Surrogate-model predictions

Im-3m Fe(111) on Pnma YAlO3(100) / surrogate r²SCAN+rVV10 (remark: this method failed a lab check: work of separation) / separation work: 1.4 J/m^2
I4/mcm Ta2B(001) on F-43m CuI(100) / surrogate r²SCAN+rVV10 (remark: this method failed a lab check: work of separation) / separation work: 2 J/m^2
Pm-3n Nb3Te(110) on Pm-3m FeRh(111) / surrogate r²SCAN+rVV10 / separation work: 4.7 J/m^2
YGe(111)/Ca3SnO(110) / surrogate r²SCAN+rVV10 (remark: this method failed a lab check: work of separation) / separation work: 1 J/m^2
monoclinic BiVO4(110)/AlTaO4(010) / surrogate r²SCAN+rVV10 / separation work: 1.1 J/m^2
Ir2P(100)/TaB2(0001) / surrogate r²SCAN+rVV10 / separation work: 6.9 J/m^2
Ru7B3(0001)/Li(110) / surrogate r²SCAN+rVV10 / separation work: 3.1 J/m^2
Fm-3m Pt(100) on I4/mmm NbPd3(001) / surrogate r²SCAN+rVV10 / separation work: 6.7 J/m^2
R-3c AlF3(10-14) on P212121 Ag2GeO3(001) / surrogate r²SCAN+rVV10 / separation work: 1.5 J/m^2
BPO4(100)/KErTe2(10-14) / surrogate r²SCAN+rVV10 / separation work: 0.5 J/m^2
TiSb2(101)/Ti2InN(10-10) / surrogate r²SCAN+rVV10 / separation work: 1.4 J/m^2
PtCoO2(0001)/β-W(111) / surrogate r²SCAN+rVV10 / separation work: 7 J/m^2
ScRh3(100)/LaCuO3(01-12) / surrogate r²SCAN+rVV10 / separation work: 6 J/m^2
HoRh(110)/BaSnO3(110) / surrogate r²SCAN+rVV10 (remark: this method failed a lab check: work of separation) / separation work: 2.8 J/m^2
TmIn3(100)/Ta2N(10-10) / surrogate r²SCAN+rVV10 / separation work: 2.8 J/m^2
I4/mmm Ba2SnO4(001) on R-3 Ba2BiSbO6(01-12) / surrogate r²SCAN+rVV10 / separation work: 0.8 J/m^2